Surrogate-model predictions

Within ML-estimated r2SCAN+rVV10, cubic LuMg(111) on a cubic Li2S(111) substrate (remark: this method failed a lab check: work of separation) is found to have an ideal work of separation of 1 J/m^2.
Within ML-estimated r2SCAN+rVV10, P21/c HfO2(111) on P2/c InNbO4(11-1) is found to have an ideal work of separation of 2.6 J/m^2.
Within ML-estimated r2SCAN+rVV10, Co(0001)/B-terminated aluminium diboride-type MgB2(0001) (remark: this method has passed no lab check, and failed one on pairs that react) is found to have an ideal work of separation of 5.2 J/m^2.
fcc Cu(111) on a hexagonal Na3Sb(10-10) substrate was studied in ML-estimated r2SCAN+rVV10 (remark: this method failed a lab check: work of separation), where its ideal work of separation equals 1 J/m^2.
Within ML-estimated r2SCAN+rVV10, Fm-3m Cu(100) on F-43m BeSe(111)A (remark: this method failed a lab check: work of separation) is found to have an ideal work of separation of 1.3 J/m^2.
Cmcm Pd3Te2(021) on Fd-3m Mg2GeO4(111) was studied in ML-estimated r2SCAN+rVV10 (remark: this method failed a lab check: work of separation), where its ideal work of separation equals 1.3 J/m^2.
hexagonal WC(11-20) on a hexagonal Hf(10-11) substrate was studied in ML-estimated r2SCAN+rVV10, where its ideal work of separation equals 5 J/m^2.
Within ML-estimated r2SCAN+rVV10, Rh(111) on MoB(112) (α-MoB structure) (remark: this method has passed no lab check, and failed one on pairs that react) is found to have an ideal work of separation of 4.7 J/m^2.
tetragonal WSi2(101) on a rhombohedral CaCO3(10-14) substrate was studied in ML-estimated r2SCAN+rVV10 (remark: this method failed a lab check: work of separation), where its ideal work of separation equals 0.7 J/m^2.
Within ML-estimated r2SCAN+rVV10, tetragonal TiH2(101) on a CsCl-type YbIn(100) substrate is found to have an ideal work of separation of 1.8 J/m^2.
Within ML-estimated r2SCAN+rVV10, cubic TaIr3(100) on a tetragonal PaAs2(001) substrate is found to have an ideal work of separation of 4.3 J/m^2.
hexagonal TaSi2(0001) on a rhombohedral RbHoSe2(0001) substrate was studied in ML-estimated r2SCAN+rVV10 (remark: this method failed a lab check: work of separation), where its ideal work of separation equals 0.3 J/m^2.